Estimates from a network trained on simulations for real and hypothetical materials (not first-principles results):

Q: What does ML-DFT (r2SCAN) give for the B–La antisite pair in La3B2 [P4/mbm] (charge: 0)?
A: The defect formation energy E_form of a closely spaced antisite pair is 4.12 eV.

Task: estimate the ML-r2SCAN+rVV10 result for monoclinic La2Si2O7 (001) on hexagonal Mn5Ge3 (10-10) (remark: this method failed a lab check).
Answer: work of interfacial separation 1.16 J m⁻²

Q: What does ML-r2SCAN with HSE06 band edges give for 3C-SiC (001) contacted by V5Si3 (remark: this method failed a lab check)?
A: The n-type barrier height is 0.40 eV.

Q: What does ML-DFT (r2SCAN) give for the (100) surface of Hf6Sn2O [P4/mnc]?
A: The surface energy σ is 1.60 J m⁻².

Q: What does ML-r2SCAN+rVV10 with HSE06 band edges give for the α-cristobalite-type SiO2 (101)/V (110) interface?
A: The n-type barrier height is 3.17 eV.

Q: What does ML-HSE06 + SOC give for the Zn0.5625Mg0.4375Se/CdS interface (substrate: In0.5Ga0.5As(001)) (remark: this method failed a lab check)?
A: The Ev(Zn0.5625Mg0.4375Se) - Ev(CdS) is 0.30 eV.

Task: estimate the ML-HSEsol result for ZnMg15Cd8Te8Se16 [P1].
Answer: estimated bandgap 2.55 eV

Task: estimate the ML-r2SCAN+U result for Fe19Mn12O48 [P-1].
Answer: compression modulus 185 GPa